Crystal  Method  Remark  Estimated gap with tail states [eV]
amorphous La54Sc26S20 oxide  ML-r²SCAN  a learned potential made the glass  4.07